Estimated by a model fitted to DFT

ML-estimated hybrid DFT (HSE06) gives an Ag–Mo defect pair (AgHf–MoHf) in hafnium(IV) oxide [Pca2₁] (remark: shallow levels aren't counted) a transition level above valence band (-3/-4) of 4.98 eV.
ML-hybrid DFT (HSE06) gives Ga on O's site next to Li on Al's site in alpha-Al2O3 [R-3c] (remark: shallow levels aren't counted) a transition level above valence band (+4/+3) of 1.42 eV.
estimated hybrid DFT (HSE06) predicts that a S–K defect pair (S_{Ge}–Kᵢ) in alpha-germanium (remark: shallow levels aren't counted) has a transition level above valence band (+1/0) of 0.74 eV.
ML-predicted hybrid DFT (HSE06) gives a F–C defect pair (F_{C}–Cᵢ) in 4H-carborundum (remark: shallow levels aren't counted) a transition level above valence band (+1/0) of 2.19 eV.
ML-predicted hybrid DFT (HSE06) gives an Ag–Te defect pair (AgAl–TeAs) in zincblende aluminium arsenide [F4̄3m] (remark: shallow levels aren't counted) a transition level above valence band (+1/0) of 0.2 eV.
surrogate hybrid DFT (HSE06) gives a Zr–Si defect pair (Zr_{Si}–Siᵢ) in alpha-quartz silicon(IV) oxide (remark: shallow levels aren't counted) a transition level above valence band (-1/-2) of 7.78 eV.
ML-hybrid DFT (HSE06) gives a P–vacancy defect pair (PO–VTi) in anatase titanium(IV) oxide (remark: shallow levels aren't counted) a transition level above valence band (+1/-1) of 3.25 eV.
ML-hybrid DFT (HSE06) gives a P–vacancy defect pair (PHf–VO) in ordered Hf₀.₅Zr₀.₅O₂ [Pc] (compositionally ordered alloy) (remark: shallow levels aren't counted) a transition level above valence band (-2/-3) of 4.96 eV.
ML-hybrid DFT (HSE06) predicts that P on O's site next to interstitial Cl in ceria (CeO2) [Fm-3m] (remark: shallow levels aren't counted) has a transition level above valence band (+6/+4) of 1.52 eV.
ML-predicted hybrid DFT (HSE06) predicts that a Re–Sn defect pair (ReGa–SnGa) in hexagonal gallium mononitride (remark: shallow levels aren't counted) has a transition level above valence band (+3/+2) of 1.17 eV.
ML-hybrid DFT (HSE06) gives a Ti–Co defect pair (Ti_{Ga}–Coᵢ) in zincblende gallium monoarsenide (remark: shallow levels aren't counted) a transition level above valence band (+1/0) of 1.34 eV.
ML-hybrid DFT (HSE06) predicts that a Cl–Y defect pair (ClN–YB) in h-boron nitride (remark: shallow levels aren't counted) has a transition level above valence band (0/-1) of 5.09 eV.
ML-estimated hybrid DFT (HSE06) gives Mo on Al's site next to Zn on Al's site in wurtzite AlN [P63mc] (remark: shallow levels aren't counted) a transition level above valence band (+1/0) of 2.42 eV.
estimated hybrid DFT (HSE06) gives an As–F defect pair (AsO–FO) in hafnium(IV) silicate [I4₁/amd] (remark: shallow levels aren't counted) a transition level above valence band (+3/+2) of 1.39 eV.
ML-estimated hybrid DFT (HSE06) predicts that substitutional S adjacent to vanadium at an interstitial site in c-elemental silicon (remark: shallow levels aren't counted) has a transition level above valence band (+1/0) of 0.92 eV.
ML-hybrid DFT (HSE06) gives Ga on O's site next to a vacancy of La in rhombohedral LaAlO3 [R-3c] (remark: shallow levels aren't counted) a transition level above valence band (-2/-3) of 3.75 eV.
ML-hybrid DFT (HSE06) predicts that a Co–N defect pair (Coᵢ–Nᵢ) in cubic diamond (carbon) (remark: shallow levels aren't counted) has a transition level above valence band (+1/0) of 1.52 eV.
ML-hybrid DFT (HSE06) gives an In–Ti defect pair (InZr–TiZr) in m-zirconium(IV) oxide (remark: shallow levels aren't counted) a transition level above valence band (-1/-2) of 3.98 eV.
estimated hybrid DFT (HSE06) gives a C–H defect pair (C_{O}–Hᵢ) in rutile germanium(IV) oxide [P4₂/mnm] (remark: shallow levels aren't counted) a transition level above valence band (+3/+1) of 1.41 eV.
surrogate hybrid DFT (HSE06) gives a Mg vacancy adjacent to vanadium at an interstitial site in periclase (magnesium monoxide) (remark: shallow levels aren't counted) a transition level above valence band (+1/0) of 3.38 eV.
ML-estimated hybrid DFT (HSE06) predicts that a Cd–N defect pair (Cd_{Cu}–Nᵢ) in cuprite red copper oxide (remark: shallow levels aren't counted) has a transition level above valence band (+1/0) of 0.33 eV.
ML-estimated hybrid DFT (HSE06) gives a Be–S defect pair (BeSi–SO) in sinoite (disilicon dinitride oxide) (remark: shallow levels aren't counted) a transition level above valence band (+3/+2) of 0.49 eV.
ML-hybrid DFT (HSE06) gives a B–vacancy defect pair (BW–VSe) in 2H-tungsten(IV) selenide (remark: shallow levels aren't counted) a transition level above valence band (-2/-3) of 1.32 eV.
ML-estimated hybrid DFT (HSE06) gives a Pt–Si defect pair (Pt_{Ge}–Siᵢ) in zincblende Si₀.₅Ge₀.₅ [F4̄3m] (compositionally ordered alloy) (remark: shallow levels aren't counted) a transition level above valence band (0/-1) of 0.93 eV.
estimated hybrid DFT (HSE06) gives Mg on In's site next to interstitial O in bixbyite In2O3 [Ia-3] (remark: shallow levels aren't counted) a transition level above valence band (0/-1) of 1.71 eV.
surrogate hybrid DFT (HSE06) gives a Nb–O defect pair (NbGa–OP) in 3C-gallium monophosphide (remark: shallow levels aren't counted) a transition level above valence band (+1/0) of 1.34 eV.
surrogate hybrid DFT (HSE06) predicts that a Cu–Ge defect pair (CuZn–GeZn) in zincblende zinc monosulfide [F4̄3m] (remark: shallow levels aren't counted) has a transition level above valence band (+1/-1) of 2.16 eV.
estimated hybrid DFT (HSE06) gives a Ba–vacancy defect pair (BaGa–VAs) in CuAu-I ordered In₀.₅Ga₀.₅As [P4̄m2] (compositionally ordered alloy) (remark: shallow levels aren't counted) a transition level above valence band (+1/0) of 0.2 eV.
surrogate hybrid DFT (HSE06) predicts that Ga on O's site next to W on La's site in hexagonal La2O3 [P-3m1] (remark: shallow levels aren't counted) has a transition level above valence band (-1/-2) of 4.25 eV.
ML-predicted hybrid DFT (HSE06) predicts that a B–H defect pair (B_{Y}–Hᵢ) in C-type yttrium sesquioxide (remark: shallow levels aren't counted) has a transition level above valence band (-2/-3) of 5.46 eV.
ML-predicted hybrid DFT (HSE06) gives a Cl–Ti defect pair (ClF–TiCa) in calcium difluoride [Fm3̄m] (remark: shallow levels aren't counted) a transition level above valence band (+3/+2) of 0.59 eV.
estimated hybrid DFT (HSE06) predicts that S on O's site next to interstitial Be in rutile SnO2 [P42/mnm] (remark: shallow levels aren't counted) has a transition level above valence band (+4/+2) of 0.73 eV.